# Predictions of a model fitted to DFT for known or invented materials (not first-principles results)

Crystal; Space group; Theory; ε(0)
CaCd₈Cr₃F₃₂Li₃Pd; #2; ML-r2SCAN+U and HSE06; 7.5
GaLuO₄Zn; #160; ML-r2SCANh; 12.1
GaNpO4; Cmmm; ML-r²SCAN; 22.1
Ga₂O₆Sr₃; #167; ML-r2SCAN+U and HSE06; 12.7
Li3SiTe3; P-31m; ML-r2SCAN and r2SCAN+rVV10; 10.1
MgO₃Ti; #161; ML-r²SCAN; 22.9
Ge₂O₆Pb; #60; ML-HSE06; 15.1
LiSi₂Sn; #29; ML-r2SCANh; 16.0
F₄₃GaLi₁₄Pt₇; #35; ML-r2SCAN0; 5.87
BrIO₃; #1; ML-r2SCAN and r2SCAN+rVV10; 11.3
AlInS₄Zn; #74; ML-r2SCAN and PBEsol+U; 12.5
InKNaO₄Sc; #160; ML-r²SCAN; 12.7
YP5; P21/m; ML-r²SCAN; 13.6
NaO₂Sc; #155; ML-r²SCAN; 14.9
BaZnAsF; P4/nmm; ML-r²SCAN; 16.7
C9H10CuN6O; P-43m; ML-r2SCAN+U and PBEsol+U; 3.83
NASICON-type CaO₂₄P₆Ti₄; -; ML-r²SCAN; 14.5
AgRb₃Se₂; #167; ML-r2SCAN and r2SCAN+rVV10; 5.70
YLaO3; Pnma; ML-r²SCAN; 35.5
MgCr2Se4; Fd-3m; ML-r2SCAN and r2SCAN+rVV10; 11.0
MnMoO₁₂P₃Ti; #2; ML-r2SCAN+U and HSE06; 11.0
F₂Nd₂OS; #176; ML-r²SCAN; 13.4
In₆RhS₁₅Sc₃; #15; ML-HSE06; 14.3
Pb3(AsO4)Br3; R3; ML-r²SCAN; 22.4